Estimates from a network trained on simulations for known or invented materials

Q: What does ML-HSE06 with spin–orbit coupling give for GaAs/Si0.125Ge0.875 on Si0.9375Ge0.0625(110) (remark: this method failed a lab check)?
A: The electron barrier from the first layer into the second is -0.18 eV.

Q: What does ML-HSE06 with spin–orbit coupling give for In0.4375Ga0.5625Sb/In0.1875Al0.8125As0.8125Sb0.1875 on InP(110) (remark: this method failed a lab check)?
A: The electron barrier from the first layer into the second is 0.40 eV.

Task: estimate the ML-HSE06 with spin–orbit coupling result for the In0.1875Ga0.8125As0.625Sb0.375/Ge0.625Si0.375 heterojunction on a (001) GaAs substrate (remark: this method failed a lab check).
Answer: electron barrier from the first layer into the second -0.04 eV

Task: estimate the ML-HSE06 with spin–orbit coupling result for In0.25Al0.1875Ga0.5625As/ZnS0.5625Te0.4375 on GaAs(110) (remark: this method failed a lab check).
Answer: electron barrier from the first layer into the second 0.33 eV

Task: estimate the ML-HSE06 with spin–orbit coupling result for the Al0.75Ga0.25As0.8125P0.1875/gallium arsenide heterojunction on a (001) GaAs substrate (remark: this method failed a lab check).
Answer: electron barrier from the first layer into the second -0.13 eV

Task: estimate the ML-HSE06 with spin–orbit coupling result for the Cd0.8125Zn0.1875Se/AlSb0.5625P0.4375 heterojunction on a (001) InAs substrate (remark: this method failed a lab check).
Answer: electron barrier from the first layer into the second 0.66 eV

Task: estimate the ML-HSE06 with spin–orbit coupling result for the In0.9375Ga0.0625As0.9375Sb0.0625/Al0.6875In0.3125As heterojunction on a (001) In0.25Al0.75As substrate (remark: this method failed a lab check).
Answer: electron barrier from the first layer into the second 1.00 eV

Task: estimate the ML-HSE06 with spin–orbit coupling result for the In0.625Al0.375As0.375P0.625/In0.625Al0.375As0.75Sb0.25 heterojunction on a (001) InP substrate (remark: this method failed a lab check).
Answer: electron barrier from the first layer into the second -0.21 eV

Q: What does ML-HSE06 with spin–orbit coupling give for the Sn0.125Si0.875/magnesium selenide heterojunction on a (110) Ge substrate (remark: this method failed a lab check)?
A: The electron barrier from the first layer into the second is 0.52 eV.

Q: What does ML-HSE06 with spin–orbit coupling give for the Al0.9375In0.0625N/In0.125Al0.375Ga0.5N heterojunction on a (0001) AlN substrate (remark: this method failed a lab check)?
A: The electron barrier from the first layer into the second is -0.99 eV.

Task: estimate the ML-HSE06 with spin–orbit coupling result for the Ga0.125Al0.875Sb/InP0.3125As0.6875 heterojunction on a (001) InP substrate (remark: this method failed a lab check).
Answer: electron barrier from the first layer into the second -0.90 eV

Q: What does ML-HSE06 with spin–orbit coupling give for the Ga0.4375In0.5625As/In0.5625Al0.4375As0.625P0.375 heterojunction on a (001) GaSb substrate (remark: this method failed a lab check)?
A: The electron barrier from the first layer into the second is 0.64 eV.

Task: estimate the ML-HSE06 with spin–orbit coupling result for the InSb0.125As0.875/In0.875Ga0.125As0.3125P0.6875 heterojunction on a (001) ZnTe substrate (remark: this method failed a lab check).
Answer: electron barrier from the first layer into the second 0.32 eV

Q: What does ML-HSE06 with spin–orbit coupling give for In0.875Al0.125P/Zn0.125Cd0.25Mg0.625S on GaAs(110) (remark: this method failed a lab check)?
A: The electron barrier from the first layer into the second is 0.16 eV.

Task: estimate the ML-HSE06 with spin–orbit coupling result for the Ga0.75In0.25Sb/In0.25Ga0.75As0.3125P0.6875 heterojunction on a (001) AlP substrate (remark: this method failed a lab check).
Answer: electron barrier from the first layer into the second 0.44 eV

Task: estimate the ML-HSE06 with spin–orbit coupling result for the GaSb0.125As0.875/Mg0.25Zn0.75Se heterojunction on a (001) InP substrate (remark: this method failed a lab check).
Answer: electron barrier from the first layer into the second 0.45 eV

Q: What does ML-HSE06 with spin–orbit coupling give for Al0.5Ga0.5N/In0.3125Al0.375Ga0.3125N on AlN(0001) (remark: this method failed a lab check)?
A: The electron barrier from the first layer into the second is -1.14 eV.

Q: What does ML-HSE06 with spin–orbit coupling give for the In0.1875Al0.375Ga0.4375As/zinc selenide heterojunction on a (001) GaAs substrate (remark: this method failed a lab check)?
A: The electron barrier from the first layer into the second is -0.12 eV.

Task: estimate the ML-HSE06 with spin–orbit coupling result for the In0.25Ga0.75As0.125Sb0.875/gallium antimonide heterojunction on a (001) ZnTe substrate (remark: this method failed a lab check).
Answer: electron barrier from the first layer into the second 0.27 eV

Task: estimate the ML-HSE06 with spin–orbit coupling result for In0.25Ga0.75As/GaAs0.6875P0.3125 on GaP0.9375Sb0.0625(110) (remark: this method failed a lab check).
Answer: electron barrier from the first layer into the second 0.42 eV

Task: estimate the ML-HSE06 with spin–orbit coupling result for the Zn0.875Hg0.125Te/In0.25Al0.75As0.75Sb0.25 heterojunction on a (001) GaSb substrate (remark: this method failed a lab check).
Answer: electron barrier from the first layer into the second -0.30 eV

Task: estimate the ML-HSE06 with spin–orbit coupling result for Si0.875Ge0.125/ZnSe0.875Te0.125 on Si(001) (remark: this method failed a lab check).
Answer: electron barrier from the first layer into the second 0.28 eV

Q: What does ML-HSE06 with spin–orbit coupling give for the indium antimonide/CdS0.1875Se0.125Te0.6875 heterojunction on a (001) In0.8125Al0.1875Sb substrate (remark: this method failed a lab check)?
A: The electron barrier from the first layer into the second is 0.13 eV.

Task: estimate the ML-HSE06 with spin–orbit coupling result for the aluminum antimonide/indium phosphide heterojunction on a (001) GaAs substrate (remark: this method failed a lab check).
Answer: electron barrier from the first layer into the second -0.12 eV

Q: What does ML-HSE06 with spin–orbit coupling give for the gallium arsenide/InP0.6875As0.3125 heterojunction on a (001) Al0.1875Ga0.8125P substrate (remark: this method failed a lab check)?
A: The electron barrier from the first layer into the second is -0.55 eV.

Q: What does ML-HSE06 with spin–orbit coupling give for Mg0.5625Cd0.4375Se/Al0.9375Ga0.0625P0.625Sb0.375 on AlAs0.6875Sb0.3125(001) (remark: this method failed a lab check)?
A: The electron barrier from the first layer into the second is 0.20 eV.

Task: estimate the ML-HSE06 with spin–orbit coupling result for the GaSb0.1875As0.8125/In0.625Ga0.375As0.5625P0.4375 heterojunction on a (001) InP substrate (remark: this method failed a lab check).
Answer: electron barrier from the first layer into the second -0.08 eV

Q: What does ML-HSE06 with spin–orbit coupling give for the AlSb0.5As0.5/MgS0.1875Se0.3125Te0.5 heterojunction on a (001) InAs substrate (remark: this method failed a lab check)?
A: The electron barrier from the first layer into the second is 0.22 eV.

Q: What does ML-HSE06 with spin–orbit coupling give for In0.1875Al0.25Ga0.5625As0.3125Sb0.6875/In0.875Ga0.125As0.0625P0.9375 on GaAs0.25Sb0.75(001) (remark: this method failed a lab check)?
A: The electron barrier from the first layer into the second is -0.41 eV.

Task: estimate the ML-HSE06 with spin–orbit coupling result for the Hg0.1875Zn0.6875Cd0.125Se/Al0.75In0.25As heterojunction on a (001) ZnSe0.9375Te0.0625 substrate (remark: this method failed a lab check).
Answer: electron barrier from the first layer into the second 0.71 eV

Q: What does ML-HSE06 with spin–orbit coupling give for Si0.34375Ge0.65625/Si0.71875Ge0.28125 on Si0.90625Ge0.09375(001) (remark: this method failed a lab check)?
A: The electron barrier from the first layer into the second is -0.14 eV.

Task: estimate the ML-HSE06 with spin–orbit coupling result for the Al0.375Ga0.625P0.6875Sb0.3125/zinc selenide heterojunction on a (001) GaAs substrate (remark: this method failed a lab check).
Answer: electron barrier from the first layer into the second -0.21 eV